These calculated values have been blurred a little, so none is exact.

Approximate r²SCAN predicts the segregation energy at the deepest site for Fe dissolved in Ta at 650 K to be -0.98 eV.
The approximate r²SCAN result for the segregation energy at the deepest site of Si dissolved in Pt at 450 K is -1.41 eV.
Applied to Sn dissolved in Ag at 500 K, approximate r²SCAN gives the segregation energy at the deepest site as -0.33 eV.
Applied to Al dissolved in Ti at 800 K, approximate r²SCAN gives the segregation energy at the deepest site as -0.11 eV.
Going by approximate r²SCAN, the segregation energy at the deepest site for Ag in Ti at 750 K should be -0.32 eV.
The value we adopt for the approximate r²SCAN segregation energy at the deepest site of Rh dissolved in W at 500 K is about -2.37 eV.
Result for Sr in Mo at 800 K, approximate r²SCAN level, segregation energy at the deepest site: -2.4 eV.
Result for vanadium in Ta at 900 K, approximate r²SCAN level, segregation energy at the deepest site: about -0.72 eV.
Method: approximate r²SCAN; property: segregation energy at the deepest site; structure: Y in Ru at 700 K; value: -2.38 eV.
The approximate r²SCAN segregation energy at the deepest site for Ta dissolved in Au at 700 K is about -0.17 eV.
Estimated segregation energy at the deepest site for S dissolved in Ru at 650 K (approximate r²SCAN): -1.94 eV.
The segregation energy at the deepest site obtained with approximate r²SCAN for C dissolved in Ag at 750 K is about -0.31 eV.
The table lists the approximate r²SCAN segregation energy at the deepest site for Au dissolved in Ir at 800 K as about -1.42 eV.
Checked the approximate r²SCAN segregation energy at the deepest site for Ru dissolved in Au at 750 K and got -0.1 eV.
For reference, the approximate r²SCAN segregation energy at the deepest site for Zr dissolved in Ir at 750 K is -0.95 eV.
Here the segregation energy at the deepest site for Y in Pd at 750 K is given by approximate r²SCAN as about -0.68 eV.
If approximate r²SCAN is used for Sn dissolved in Ni at 400 K, the resulting segregation energy at the deepest site is about -0.71 eV.
The approximate r²SCAN number for the segregation energy at the deepest site of Sc dissolved in Cu at 850 K is about -0.67 eV.
